Estimated by a model fitted to DFT

At the ML-predicted r2SCAN level, Ge(i) in charge state +1 in bulk hexagonal BN shows a migration enthalpy of 0.3 eV.
According to surrogate HSE06, O atom at an interstitial site with charge 0 in GaAs (space group F-43m) (zinc-blende) has a migration barrier of 2.1 eV.
According to estimated r2SCAN, As substituting O and migrating via a O vacancy, q = +1 in ZrO2 (monoclinic) has a hopping barrier for long-range diffusion of 2.58 eV.
At the estimated r2SCAN level, vacancy-mediated yttrium diffusion in ZnSe (space group F-43m) (zinc-blende, on Zn's site, paired with a vacancy of Zn, charge -1) shows a rate-limiting migration barrier of 1.66 eV.
At the estimated r2SCAN level, O migration by the vacancy mechanism in SiC (space group P63mc) (4H, on Si's site, paired with a vacancy of Si, charge -1) shows a migration barrier of 5.13 eV.
At the ML-r2SCAN level, the 0 state of interstitial W in GaP (zinc-blende) shows a migration barrier of 1.16 eV.
According to estimated r2SCAN, Pt(i) in charge state +2 in orthorhombic YF3 has a migration barrier of 1.93 eV.
At the ML-predicted r2SCAN level, the interstitial Fe atom, q = 0 in polar orthorhombic HfO2 shows a hopping barrier for long-range diffusion of 1.51 eV.
According to estimated HSE06, the +5 state of Ta atom at an interstitial site in Hf0.5Zr0.5O2 in hafnia's polar orthorhombic form, with Hf and Zr in alternate (001) planes has a migration enthalpy of 2.41 eV.
According to ML-estimated r2SCAN, W in interstitial configuration with charge +2 in zinc-blende AlAs has a migration enthalpy of 1.24 eV.
At the ML-estimated r2SCAN level, F interstitial in the +1 charge state in SrTiO3 (tetragonal) shows a migration enthalpy of 1.84 eV.
At the surrogate r2SCAN level, migration of interstitial nitrogen in GeO2 (space group P3121) (α-quartz, charge +1) shows a migration barrier of 1.37 eV.
According to ML-r2SCAN, C interstitial [-2] in ZrSiO4 (space group I41/amd) (zircon-type) has a hopping barrier for long-range diffusion of 1.24 eV.
According to ML-estimated HSE06, interstitial W diffusion in ZnS (space group F-43m) (zinc-blende, charge +1) has a diffusion barrier of 0.87 eV.
At the estimated r2SCAN level, Hf_Cu–V_Cu pair in Cu (space group Fm-3m) (fcc) shows a migration barrier of 0.9 eV.
According to ML-estimated HSE06, In in interstitial configuration with charge +3 in Si3N4 (space group P63/m) (β-phase) has a kinetic barrier to long-range diffusion of 0.15 eV.